Machine-learning estimates, not calculations

## Fm-3m Pt(111) on Pm-3m TiIr3(111)
surrogate r2SCAN+rVV10 results
work of separation (WoS): 5.18 J/m2

## Mg(0001)/Ir₂Si(010) stack
surrogate r2SCAN+rVV10 results
work of separation (WoS): 3.21 J/m2

## Co₂Si(001)/TiSi(110) stack
surrogate r2SCAN+rVV10 results
work of separation (WoS): 4.31 J/m2

## P63/mmc Sm(0001) on Pm-3n Nb3Sn(111)
surrogate r2SCAN+rVV10 results
work of separation (WoS): 2.86 J/m2

## ZrW₂(110)/LiNbO₃(11-20) stack
surrogate r2SCAN+rVV10 results
remark: this method failed a lab check: work of separation
work of separation (WoS): 2.85 J/m2

## InTe(100)/LiTl(111) stack
surrogate r2SCAN+rVV10 results
work of separation (WoS): 0.9 J/m2

## Zn(0001) on ZnWO4(010) (wolframite structure)
surrogate r2SCAN+rVV10 results
remark: this method failed a lab check: a work of adhesion's change between two substrates
interfacial cleavage energy: 0.42 J/m2

## CoAl(110)/BaAg₅(0001) stack
surrogate r2SCAN+rVV10 results
work of separation (WoS): 2.38 J/m2